Surrogate-model predictions

- D0a Cu3Al(100)/trirutile ZnSb2O6(101) interface: estimated r2SCAN+rVV10 (remark: this method failed a lab check: work of separation) work of separation 1.87 J/m²
- cubic TiN(100)/cubic LaP(100) interface: estimated r2SCAN+rVV10 (remark: this method failed a lab check: work of separation) work of separation 0.98 J/m²
- tetragonal VNi3(101)/B3 AlSb(110) interface: estimated r2SCAN+rVV10 (remark: this method failed a lab check: work of separation) work of separation 3.29 J/m²
- monoclinic TiO(201)/tetragonal PrOI(001) interface: estimated r2SCAN+rVV10 (remark: this method failed a lab check: work of separation) work of separation 0.56 J/m²
- P63/mcm Sc5Si3(10-10) on I4/mmm Gd2BiO2(103): estimated r2SCAN+rVV10 work of separation 2.36 J/m²
- tetragonal WSi2(001)/cubic Ni3Ge(100) interface: estimated r2SCAN+rVV10 work of separation 5.67 J/m²
- cubic Mo3Si(110)/orthorhombic Ag2BaSnSe4(001) interface: estimated r2SCAN+rVV10 (remark: this method failed a lab check: work of separation) work of separation 2.42 J/m²
- trigonal Ta2C(0001)/hexagonal AlB2(0001) interface: estimated r2SCAN+rVV10 work of separation 6.62 J/m²
- cubic ZrB12(100)/tetragonal SrWO4(001) interface: estimated r2SCAN+rVV10 (remark: this method failed a lab check: work of separation) work of separation 1.22 J/m²
- tetragonal CuMnAs(001)/cubic PtSn2(111) interface: estimated r2SCAN+rVV10 work of separation 1.95 J/m²
- trigonal TiSe2(0001)/rhombohedral LaCuO2(11-20) interface: estimated r2SCAN+rVV10 (remark: this method failed a lab check: work of separation) work of separation 0.52 J/m²
- C2/m TiO(20-1) on Fm-3m Yb(100): estimated r2SCAN+rVV10 work of separation 1.44 J/m²
- orthorhombic perovskite YScO3(110)/cubic Si(110) interface: estimated r2SCAN+rVV10 work of separation 1.72 J/m²
- tetragonal NbP(001)/orthorhombic PdSi(111) interface: estimated r2SCAN+rVV10 work of separation 3.78 J/m²
- cubic HfN(100)/rhombohedral YI3(0001) interface: estimated r2SCAN+rVV10 (remark: this method failed a lab check: work of separation) work of separation 0.5 J/m²
- trigonal InSiTe3(0001)/trigonal Tm2O2S(0001) interface: estimated r2SCAN+rVV10 work of separation 0.3 J/m²
- cubic CdSe(110)/cubic NbRuSb(110) interface: estimated r2SCAN+rVV10 work of separation 1.7 J/m²
- tetragonal Nb5Se4(100)/β-Ta2N(10-10) interface: estimated r2SCAN+rVV10 work of separation 1.47 J/m²
- trigonal Ta2C(01-11)/rhombohedral Ni3Se2(10-11) interface: estimated r2SCAN+rVV10 work of separation 2.34 J/m²
- I4/mmm Ba2SnO4(001) on P3121 BaZnO2(01-12): estimated r2SCAN+rVV10 work of separation 0.79 J/m²
- Ce(111) deposited on GaPO4(01−12): estimated r2SCAN+rVV10 (remark: this method failed a lab check: a work of adhesion's change between two substrates) work of separation 2.27 J/m²
- NiAl(110) deposited on Pd2Si(11−21): estimated r2SCAN+rVV10 (remark: this method has passed no lab check, and failed one on pairs that react) work of separation 3.12 J/m²
- Fm-3m ScSe(100) on P4/nmm TmOI(001): estimated r2SCAN+rVV10 (remark: this method failed a lab check: work of separation) work of separation 0.78 J/m²
- face-centered cubic Al(100)/hexagonal LaGa2(10-11) interface: estimated r2SCAN+rVV10 work of separation 1.97 J/m²
- tetragonal Ba3In2O6(001)/tetragonal SnF4(001) interface: estimated r2SCAN+rVV10 work of separation 0.41 J/m²
- hexagonal LiO(0001)/tetragonal InPS4(100) interface: estimated r2SCAN+rVV10 work of separation 0.37 J/m²
- bct In(110)/hexagonal MnBi(10-10) interface: estimated r2SCAN+rVV10 work of separation 1.06 J/m²
- cubic ZrIr3(100)/cubic CoAl2O4(100) interface: estimated r2SCAN+rVV10 (remark: this method failed a lab check: work of separation) work of separation 3.05 J/m²
- W(110) on MgF2(110) (rutile structure): estimated r2SCAN+rVV10 (remark: this method failed a lab check: a work of adhesion's change between two substrates) work of separation 0.78 J/m²
- Be(0001) deposited on Si2N2O(010): estimated r2SCAN+rVV10 (remark: this method failed its lab check) work of separation 1.88 J/m²
- A15 W(100)/orthorhombic YGe3(010) interface: estimated r2SCAN+rVV10 work of separation 4.13 J/m²
- P6/mmm NbAu2(11-20) on I4/mmm WSi2(101): estimated r2SCAN+rVV10 work of separation 3.51 J/m²